Surrogate-model predictions

We ran estimated r²SCAN+rVV10 on the Ti$_{5}$Si$_{3}$(0001)/Re(0001) interface and found that its interface separation energy is 5.02 J/m2.
When the ScAl$_{3}$(110)/KLaTe$_{2}$(10$\bar{1}$4) interface is calculated with estimated r²SCAN+rVV10 (remark: this method failed a lab check: work of separation), the interface separation energy is 0.69 J/m2.